{"formula": "Zn3Ga2S6", "sg": "C2", "xc": "ML-r²SCAN shifted to the HSE06 gap", "direct absorption edge (α = 10 μm⁻¹) [eV]": 4.29}
{"formula": "CrAlBiO6", "sg": "P4_2nm, No. 102", "xc": "ML-r²SCAN shifted to the HSE06 gap", "direct absorption edge (α = 10 μm⁻¹) [eV]": 2.49}
{"formula": "CrTlCs2Br6", "sg": "R3, No. 146", "xc": "ML-r²SCAN+U+rVV10 shifted to the HSE06 gap", "direct absorption edge (α = 10 μm⁻¹) [eV]": 2.63}
{"formula": "CrRe2O8", "sg": "C2/m", "xc": "ML-r²SCAN+U shifted to the HSE06 gap", "direct absorption edge (α = 10 μm⁻¹) [eV]": 1.22}
{"formula": "CaSnH30C18O21", "sg": "Pnma, No. 62", "xc": "ML-r²SCAN shifted to the HSE06 gap", "direct absorption edge (α = 10 μm⁻¹) [eV]": 3.90}
{"formula": "Be4VO5", "sg": "P3m1", "xc": "ML-r²SCAN+U shifted to the HSE06 gap", "direct absorption edge (α = 10 μm⁻¹) [eV]": 5.51}
{"formula": "CaRbP3O9", "sg": "R32, No. 155", "xc": "ML-r²SCAN shifted to the HSE06 gap", "direct absorption edge (α = 10 μm⁻¹) [eV]": 9.05}
{"formula": "PdAu3F9", "sg": "C2221", "xc": "ML-r²SCAN shifted to the HSE06 gap", "direct absorption edge (α = 10 μm⁻¹) [eV]": 1.73}
{"formula": "SnLiF5", "sg": "C2/c, No. 15", "xc": "ML-r²SCAN shifted to the HSE06 gap", "direct absorption edge (α = 10 μm⁻¹) [eV]": 8.24}
{"formula": "SbAsS3", "sg": "Pnma, No. 62", "xc": "ML-r²SCAN+rVV10 shifted to the HSE06 gap", "direct absorption edge (α = 10 μm⁻¹) [eV]": 2.31}
{"formula": "Rb2GaVBr6", "sg": "C2/m", "xc": "ML-r²SCAN+U+rVV10 shifted to the HSE06 gap", "direct absorption edge (α = 10 μm⁻¹) [eV]": 1.90}
{"formula": "C6H14N4O6", "sg": "P2_1/c, No. 14", "xc": "ML-r²SCAN+rVV10 shifted to the HSE06 gap", "direct absorption edge (α = 10 μm⁻¹) [eV]": 5.30}
{"formula": "PbNiSi2O6", "sg": "C2/c, No. 15", "xc": "ML-r²SCAN shifted to the HSE06 gap", "direct absorption edge (α = 10 μm⁻¹) [eV]": 5.35}
{"formula": "HfGe11S24", "sg": "P2, No. 3", "xc": "ML-r²SCAN+rVV10 shifted to the HSE06 gap", "direct absorption edge (α = 10 μm⁻¹) [eV]": 3.60}
{"formula": "Sr6YHf3AlN10", "sg": "P-1", "xc": "ML-r²SCAN shifted to the HSE06 gap", "direct absorption edge (α = 10 μm⁻¹) [eV]": 3.12}
{"formula": "C2H2F3KO4S", "sg": "P21/c", "xc": "ML-r²SCAN+rVV10 shifted to the HSE06 gap", "direct absorption edge (α = 10 μm⁻¹) [eV]": 9.41}
{"formula": "Ca3AsP", "sg": "C2/c, No. 15", "xc": "ML-r²SCAN+rVV10 shifted to the HSE06 gap", "direct absorption edge (α = 10 μm⁻¹) [eV]": 2.55}
{"formula": "La3Cr4Fe4PtO17", "sg": "Cm", "xc": "ML-r²SCAN+U shifted to the HSE06 gap", "direct absorption edge (α = 10 μm⁻¹) [eV]": 2.79}
{"formula": "CaLuLa3O7", "sg": "P6_3, No. 173", "xc": "ML-r²SCAN shifted to the HSE06 gap", "direct absorption edge (α = 10 μm⁻¹) [eV]": 5.92}
{"formula": "SnZn35Te36", "sg": "P3m1, No. 156", "xc": "ML-r²SCAN+rVV10 shifted to the HSE06 gap", "direct absorption edge (α = 10 μm⁻¹) [eV]": 2.92}
{"formula": "AlRb3As2", "sg": "Ibam, No. 72", "xc": "ML-r²SCAN shifted to the HSE06 gap", "direct absorption edge (α = 10 μm⁻¹) [eV]": 2.33}
{"formula": "ZnSn4H34C12Se10N12", "sg": "C2/c", "xc": "ML-r²SCAN+rVV10 shifted to the HSE06 gap", "direct absorption edge (α = 10 μm⁻¹) [eV]": 3.38}
{"formula": "C24H20Mg3N10O10", "sg": "P-1, No. 2", "xc": "ML-r²SCAN+rVV10 shifted to the HSE06 gap", "direct absorption edge (α = 10 μm⁻¹) [eV]": 4.37}
{"formula": "VKLi2F6", "sg": "R-3m, No. 166", "xc": "ML-r²SCAN+U shifted to the HSE06 gap", "direct absorption edge (α = 10 μm⁻¹) [eV]": 7.68}